Task: estimate the ML-r2SCAN result for Ag2CdThTe4 [I-42m, #121].
Answer: r2SCAN electronic dielectric constant 9.0

Task: estimate the ML-r2SCANh result for NaCeAgS3 [P3m1, #156].
Answer: electronic contribution to the dielectric constant 6.68

Task: estimate the ML-r2SCAN result for Ag2MgSiSe3S [Pc, #7].
Answer: r2SCAN electronic dielectric constant 5.82

Q: What does ML-HSE06 give for ZnSnO3 [Pbcn, #60]?
A: The electronic contribution to the dielectric constant is 4.01.

Task: estimate the ML-r2SCAN result for SrMnHf2S6 [C2/m, #12].
Answer: r2SCAN electronic dielectric constant 6.28

Q: What does ML-r2SCAN+rVV10 and HSE06 give for Ca5MnTe3S3 [Imm2, #44]?
A: The electronic contribution to the dielectric constant is 5.25.

Q: What does ML-r2SCAN give for Hg3BeS4 [I-42m, #121]?
A: The r2SCAN electronic dielectric constant is 7.96.

Q: What does ML-r2SCAN give for SrPb2Cl6 [P2_1/c, #14]?
A: The r2SCAN electronic dielectric constant is 3.78.

Q: What does ML-r2SCANh give for Cu2ZnGeS4 [I-42m]?
A: The electronic contribution to the dielectric constant is 7.03.

Task: estimate the ML-r2SCAN+U and HSE06 result for Na32Mn7TaO32 [Pbcn, #60].
Answer: electronic contribution to the dielectric constant 2.94

Task: estimate the ML-r2SCAN result for TiSiAg2Ge2Sb6 [Cc, #9].
Answer: r2SCAN electronic dielectric constant 22.7

Task: estimate the ML-HSE06 result for LiAg2SbS4 [Pmn2_1, #31].
Answer: electronic contribution to the dielectric constant 5.49

Q: What does ML-HSE06 give for Pb2YInS5 [Cmc2_1, #36]?
A: The electronic contribution to the dielectric constant is 7.45.

Q: What does ML-r2SCAN give for Cd2Sn3O8 [C2/m, #12]?
A: The r2SCAN electronic dielectric constant is 3.96.

Task: estimate the ML-HSE06 result for KFeSeS [C2, #5].
Answer: electronic contribution to the dielectric constant 5.09

Task: estimate the ML-r2SCAN result for Ag2ZrSe3 [P2_1/m, #11].
Answer: r2SCAN electronic dielectric constant 9.6

Task: estimate the ML-r2SCAN and r2SCAN+rVV10 result for Ag3Bi3GeS8 [R-3m, #166].
Answer: electronic contribution to the dielectric constant 13.0

Q: What does ML-HSE06 give for NbVO5 [P4/n, #85]?
A: The electronic contribution to the dielectric constant is 4.68.

Q: What does ML-r2SCAN give for MgF2 [Pbca, #61]?
A: The electronic contribution to the dielectric constant is 2.00.

Q: What does ML-r2SCAN give for Tm2S3 [R-3c]?
A: The electronic contribution to the dielectric constant is 5.66.

Task: estimate the ML-r2SCAN result for Fr2BaMgH6 [Fm-3m].
Answer: r2SCAN electronic dielectric constant 3.72

Q: What does ML-r2SCAN give for MgAl2SiAs4 [Cm, #8]?
A: The electronic contribution to the dielectric constant is 8.7.

Q: What does ML-HSE06 give for BiScSe3 [P2_1/m, #11]?
A: The electronic contribution to the dielectric constant is 9.4.

Task: estimate the ML-HSE06 result for Mg2ZnF6 [I4/mmm, #139].
Answer: electronic contribution to the dielectric constant 1.99